Estimates, from a fitted model

For each compound: ML-estimated characteristic Debye temperature [kelvin]; ML-estimated bulk modulus K [GPa]
Mg$_2$SiTe$_4$ is 190 32
PrMgPd4 is 270 120
Ba$_{0.4}$Sr$_{0.6}$Pb$_3$ is 130 35
Ir$_{0.91}$Se$_{1.88}$S$_{0.12}$ is 250 110
LaCoSn is 250 71
LiNiP0.95As0.05O4 (Pnma) is 640 100
MnGaSb$_2$ is 240 48
Eu$_{0.4}$Ba$_{0.6}$Mn$_2$P$_2$ is 310 56